Surrogate-model predictions

A nearest-neighbor pair of cadmium at a carbon site and boron at a carbon site in 3C-SiC was studied in ML-predicted HSE06 (remark: shallow levels aren't counted), where its -1/-2 level, VBM-referenced equals 1.91 eV.